Surrogate-model predictions for known or invented materials (not simulated directly).

We ran ML-r2SCAN on intermetallic Ir₂CuPt (#123) and found that its volume-specific absorption cross-section σ_abs/V of a small sphere in H₂O (700–1350 nm) is 1.9 μm²/μm³.
When intermetallic WPd₂ (#63) is calculated with ML-r2SCAN, the volume-specific absorption cross-section σ_abs/V of a small sphere in H₂O (700–1350 nm) is 3.6 μm²/μm³.